Neural-network predictions for real and hypothetical materials (not simulated directly)

When La hopping between interstitial positions in La5Mo2O12 in C2/m, No. 12 (ion charge: 3, path: the easiest) is calculated with ML-HSE06 on a learned potential's paths, the activation energy for migration is 1.8 eV.
We ran ML-DFT-r2SCAN on La2Ti4Sn3As3 in R3m, No. 160 and found that its estimated band gap is 0.0 eV.
We ran ML-DFT-r2SCAN on SrBi2Y4O10 in R3 and found that its static dielectric constant κ is 20.
When LaNiPd in I4/m, No. 87 is calculated with ML-DFT-r2SCAN (remark: without LO-TO splitting), the highest optical phonon frequency at Γ is 194 cm⁻¹.
When In2Ga2SnTe6S in I-4, No. 82 is calculated with ML-DFT-HSE06, the estimated band gap is 1.3 eV.
When TmAl3(BO3)4 in Cmc21, No. 36 is calculated with ML-DFT-r2SCAN, the static dielectric constant κ is 9.
We ran ML-r²SCAN+rVV10 with HSE06 band edges on Gd on Ti's site in TiS2 in R-3m (in the growth that favours it most) (remark: further charges may be stable) and found that its defect formation energy at mid-gap is 1.6 eV.
We ran ML-r²SCAN+rVV10 on VBi3O5F4 in Pbcm and found that its shear elastic modulus is 38 GPa.
We ran ML-DFT-HSE06 on Tl2Sn2Si2O7 in P-3m1 and found that its estimated band gap is 3.1 eV.
When amorphous Nb2O5-GeO2 (molar ratio 65.3:34.7) is calculated with ML-r²SCAN+rVV10 (remark: a learned potential made the glass), the Young's modulus is 61 GPa.
We ran ML-r²SCAN+rVV10 on 1L PtSe2 on a Td-MoTe2 electrode and found that its ideal work of separation (unrelaxed) is 0.3 J/m2.
We ran ML-DFT-r2SCAN on Sc4Ag3In2 in C2/m, No. 12 and found that its bulk modulus K is 80 GPa.
We ran ML-DFT-r2SCAN on SrLaAlAu6 in Fm-3m and found that its formation energy is -0.6 eV atom⁻¹.
We ran ML-r²SCAN+rVV10 on a Mg2RuH6(100) slab in Fm-3m, No. 225 and found that its surface energy per unit area is 0.8 J/m2.
We ran ML-r²SCAN+rVV10 with HSE06 band edges on P63/mmc K3P(10-10) on Fm-3m BaF2(111) and found that its VBM of K3P relative to BaF2 is 6.3 eV.
We ran ML-DFT-PBEsol on Ta2Ti3SiP2 in R3m, No. 160 and found that its bulk modulus K is 184 GPa.
We ran ML-DFT-HSE06 on Ce2Pd5F12 in C2/m and found that its estimated band gap is 0.6 eV.
We ran ML-DFT-HSE06 on amorphous S52As31Ge17 (remark: a learned potential made the glass) and found that its estimated E_g (without band tails) is 2.6 eV.
When trigonal BiPO4(10-10) with a eulytite-type Bi4Ge3O12(100) overlayer is calculated with ML-r²SCAN+rVV10 with HSE06 band edges, the VBM of Bi4Ge3O12 relative to BiPO4 is 0.6 eV.
When Sr2LuAl7C7 in Pnma, No. 62 is calculated with ML-DFT-r2SCAN, the bulk modulus K is 142 GPa.
When Li hopping between interstitial positions in LiNbO3 in R3c, No. 161 (ion charge: 1, path: the easiest) is calculated with ML-r²SCAN on a learned potential's paths, the activation energy for migration is 0.8 eV.
When Li4CdO3 in R-3m, No. 166 (300 K) is calculated with ML-DFT-r2SCAN, the κ_L (isotopically pure) is 6 W/mK.
When the IrO2(101)–Rh(111) interface is calculated with ML-r²SCAN+rVV10 (remark: this method failed a lab check), the work of interfacial separation per unit area is 2.9 J/m2.
When the (100) surface of P2Se2S in C2/m (from the bulk band edges) is calculated with ML-r²SCAN+rVV10, the ionization energy is 5.2 eV.
When a Zn2TiO4(20-1) slab in C2/m, No. 12 is calculated with ML-DFT-r2SCAN, the surface energy per unit area is 0.8 J/m2.
We ran ML-r²SCAN+rVV10 on amorphous S59Hf22Se19 (remark: a learned potential made the glass) and found that its Young's modulus is 32 GPa.
When HfTiSnC in P63mc is calculated with ML-DFT-r2SCAN, the Drude plasma frequency calculated with r2SCAN is 4.8 eV.
When Mn2CrSeS6 in R3, No. 146 is calculated with ML-DFT-r2SCAN, the bulk modulus K is 54 GPa.
When Rh and Ge on each other's sites in Sr4Al2Ge3Rh in P-3m1 (charge: 0) is calculated with ML-DFT-r2SCAN, the site-exchange energy for two neighboring atoms is 0.9 eV.
When a Cu interstitial defect (Cu_i) in HgGaSbTe in R3m, No. 160 is calculated with an ML model of the study of a defect (r²SCAN+rVV10, against HSE06's band edges) (remark: further charges may be stable), the defect formation energy at mid-gap under the most favorable growth conditions is 0.8 eV.
When Ca3Co3Cu4Sn15W3 in R3m, No. 160 is calculated with ML-DFT-r2SCAN, the formation energy is -0.1 eV atom⁻¹.
We ran ML-r²SCAN+rVV10 on fcc Cu(110) with a tetragonal HfSiS(001) overlayer (remark: this method failed a lab check) and found that its interface separation energy is 1.4 J/m2.